# Neural-network predictions for known or invented materials (not simulated directly)

Within ML-r2SCAN with HSE06 band edges, Ho on Cd's site in K2CdO2 [Pbcn] (in the growth that favours it most) (remark: further charges may be stable) is found to have a formation energy with the Fermi level at midgap of 0.28 eV.
Within ML-r2SCAN meta-GGA, BiLi6Sb [R-3m] is found to have a valence-band hole effective mass of 0.39 m_0.
Within ML-HSE06 hybrid DFT, a neutral missing S atom (v_S) in Ba2GaS2Sb [Pnma] (S-rich growth conditions) is found to have a formation energy E_f of 3.63 eV.
Within an ML model of the study of a defect (r2SCAN, against HSE06's band edges), H in an interstitial position (H_i) in Er8Mg3NiO16 [P1] (remark: further charges may be stable) is found to have a defect formation enthalpy at mid-gap EF under the growth conditions most favourable to the defect of 1.02 eV.
As4Be9Po3S8 [P3m1] was studied in ML-r2SCAN+rVV10, quasi-harmonic to first order, where its direction-averaged linear expansion coefficient αL(300 K) computed with the r2SCAN functional equals 7.1 ×10⁻⁶ K⁻¹.
Within ML-r2SCAN with HSE06 band edges, a Mg-on-Sc substitution (Mg_Sc) in Sc2O3 (scandia) [Ia-3] (remark: further charges may be stable) is found to have a (0/-) acceptor level above the valence band of 0.96 eV.
Within ML-r2SCAN meta-GGA, Si3Zr5 [P63/mcm] is found to have a bare plasma frequency ωpl of 2.78 eV.
Ca4InSi4(001) surface [C2/c] was studied in ML-r2SCAN meta-GGA, where its work function φ equals 3.27 eV.